compound & symmetry & theory & shear modulus μ [GPa] \\
\hline
Cs3Ba7Sc & P4/mbm & ML-r2SCAN+rVV10 & 5.0 \\